# Values estimated by a neural network for real and hypothetical materials

We ran ML-r2SCAN+rVV10 with HSE06 band edges on P-3m1 La<sub>2</sub>O<sub>3</sub>(01-11) with an Im-3m W(110) overlayer (remark: this method failed a lab check) and found that its electron barrier is 1.67 eV. We ran ML-r2SCAN+rVV10 with HSE06 band edges on R-3m RbLuS<sub>2</sub>(10-14) with an I4/m Nb<sub>5</sub>Se<sub>4</sub>(110) overlayer (remark: this method failed a lab check) and found that its electron barrier is 1.13 eV.